Output of a DFT surrogate for possibly hypothetical materials

Within ML-r2SCAN meta-GGA, Nb₆₂B₁₅Ta₁₀Zr₁₃ metallic glass (remark: a learned potential made the glass) is found to have a density of 8.47 g/cm³.
Within ML-r²SCAN+rVV10, a-Si₀.₈₆Ca₀.₁₄O₁.₃₇₆N₀.₃₂₃ (remark: a learned potential made the glass) is found to have a density of 2.55 g/cm³.
Within ML-r2SCAN meta-GGA, Co₈₅Ta₇B₈ metallic glass (remark: a learned potential made the glass) is found to have a density of 9.69 g/cm³.
Within ML-r²SCAN+rVV10, amorphous 69.4La₂O₃-10.8Al₂O₃-19.8HfO₂ (mol%) (remark: a learned potential made the glass) is found to have a density of 6.32 g/cm³.